Surrogate-model predictions for known or invented materials.

We ran ML-r2SCAN+rVV10 on RbK2YI6 in No. 146 and found that its estimated band gap is 3.96 eV.
We ran ML-r2SCAN+rVV10 on Y6SiTe3Se2 in No. 12 and found that its estimated band gap is 0.00 eV.
We ran ML-r²SCAN on K2LaUC3N12O6 in No. 14 and found that its estimated band gap is 1.92 eV.
When C16H18Se2 in P-1 is calculated with ML-r2SCAN+rVV10, the estimated band gap is 2.89 eV.